Properties predicted by machine learning for materials that may not exist.

Sc(0001)/1L Bi2Se3 contact by ML-r2SCAN+rVV10 with HSE06 band edges (remark: this method failed a lab check) => electron barrier height -0.56 eV
Os(10-10)/1L GaTe contact by ML-r2SCAN+rVV10 with HSE06 band edges (remark: this method failed a lab check) => electron barrier height 0.85 eV